amorphous Si66Zn26Al8 oxide by ML-r2SCAN with HSE06's shift (remark: a learned potential made the glass; this method failed a lab check) → predicted Tauc gap 4.87 eV